| Compound | Symmetry | System | Theory | Remark | Result |
|---|---|---|---|---|---|
| Bi₂Sr₄N | I4/mmm | - | ML-r2SCAN+rVV10 | - | estimated electronic band gap 0.0 eV |
| W₆InO₆ | Immm | - | ML-r2SCAN | without LO-TO splitting | highest optical phonon frequency at Γ 699 cm-1 |
| NbTaP | Pnma | - | ML-r2SCAN | - | room-temperature resistivity 40 uOhm cm |
| ZnRbP | P6₃/mmc | point defect Al_Zn | ML-r2SCAN with HSE06 band edges | further charges may be stable | ε(+1/0) − Ev 1.5 eV |
| amorphous Sb81Ge19 oxide | - | - | ML-r2SCAN+rVV10 | a learned potential made the glass | formation energy per atom (E_form) -1.5 eV per atom |
| CdBi₄O₉ | P2/c | (010) facet | ML-r2SCAN | - | ionisation energy 6.3 eV |
| ZnMg₂As₂ | P-3m1 | - | ML-r2SCAN+rVV10 | - | estimated electronic band gap 0.8 eV |
| Pm-3m SrHg(110) on P63mc InN(11-20) | - | - | ML-r2SCAN+rVV10 with HSE06 band edges | this method failed a lab check | electron barrier height -0.7 eV |